compound, functional, remark, W_sep [J/m2]
Mo(110)/Ta-ended TaB2(0001) (aluminium diboride structure) stack, ML-r2SCAN+rVV10, this method failed a lab check, 5.82
CoAl(110)/Sn-ended CaSnO3(010) (orthorhombic perovskite structure) stack, ML-r2SCAN+rVV10, this method failed a lab check, 2.24
Ta(110)/TaC(001) (rock salt structure) stack, ML-r2SCAN+rVV10, this method failed a lab check, 3.85
Al(001)/LiNbO3(11−20) (lithium niobate structure) stack, ML-r2SCAN+rVV10, this method failed a lab check, 1.15
Ca(001)/LaAlO3(10−10) (rhombohedral perovskite structure) stack, ML-r2SCAN+rVV10, this method failed a lab check, 1.17
Sc(0001)/WSi2(101) (molybdenum disilicide structure) stack, ML-r2SCAN+rVV10, this method failed a lab check, 3.97
NiAl(110)/Nb2O5(111) (B-type pentoxide structure) stack, ML-r2SCAN+rVV10, this method failed a lab check, 0.98
Rh(001)/GaPO4(01−12) (berlinite structure) stack, ML-r2SCAN+rVV10, this method failed a lab check, 1.20
V(110)/ZnF2(110) (rutile structure) stack, ML-r2SCAN+rVV10, this method failed a lab check, 1.63
Zr(0001)/Ga2O3(11−20) (corundum structure) stack, ML-r2SCAN+rVV10, this method failed a lab check, 3.82
TiAl(101)/TiSi2(001) (C49 structure) stack, ML-r2SCAN+rVV10, this method failed a lab check, 3.46
Na(110)/B-ended YB2(0001) (aluminium diboride structure) stack, ML-r2SCAN+rVV10, this method failed a lab check, 2.39
W(110)/Ta2C(01−12) (anti-CdI2 structure) stack, ML-r2SCAN+rVV10, this method failed a lab check, 4.42
CuZn(110)/Sn-ended Zr2SnC(0001) (211 MAX structure) stack, ML-r2SCAN+rVV10, this method failed a lab check, 2.20
Al3Sc(111)/MoSi-ended Mo5Si3(110) (W5Si3 structure) stack, ML-r2SCAN+rVV10, this method failed a lab check, 3.32
NiAl(110) on MoN(10−10) (δ-MoN structure), ML-r2SCAN+rVV10, this method failed a lab check, 2.35